Compound & Space group & Theory & Result \\
\hline
LiCd2GaS4 & Cm & ML-DFT (r2SCAN) & phonon contribution to the Helmholtz free energy (T = 100 K) 34.5 meV/atom \\
K2P2O6 & No. 71 & ML-r2SCAN + SOC & r²SCAN energy gap with spin-orbit interaction 5.61 eV \\
Cs2LiScF6 & No. 164 & ML-DFT (r2SCAN) & maximum phonon frequency 583 cm⁻¹ \\
Y6Zn2Cr & Fmmm & ML-DFT (r2SCAN) & interconnect figure of merit ρλ 30.3 ×10⁻¹⁶ Ω m² \\